In place of calculations or measurements, all entries below give a machine-learned model's estimate of what the named method would yield. Some random noise has been added.

At the estimated r2SCAN+rVV10 level, the separation energy per unit area (after relaxation, impurity kept on the side that minimizes the energy) for the In (101)-on-TaN-ended Ta2N (11-21) (ε-Fe2N structure) interface carrying N at a dose of 1.4e15 cm^-2 (remark: this method has passed no lab check, and failed one on pairs that react) is 0.7 J/m^2.
For reference, the estimated HSE06 hybrid DFT pairing energy for neutral defects (positive if bound) for Al on the Zr site adjacent to Ni on the Zr site in monoclinic zirconia (P21/c, no. 14) is 0.87 eV.
Q: What is the estimated HSE06 hybrid DFT binding energy (isolated defects minus complex) for neutral defects for a Ti–Mn defect pair (Tiᵢ–Mnᵢ) in anatase TiO₂? A: about -0.2 eV.
The predicted E_bind for neutral pair from neutral constituents (positive means attraction) for the Au-As pair (Au_i–As_C) in 3C-SiC, using estimated HSE06 hybrid DFT, is about 1.39 eV.
